Surrogate-model predictions

compound, system, functional, binding energy (Fermi level at mid-gap) [eV]
monoclinic HfO2, nearest-neighbor pair of a Na atom at an interstitial site and a Ti atom occupying a Hf site, estimated HSE06, 0.38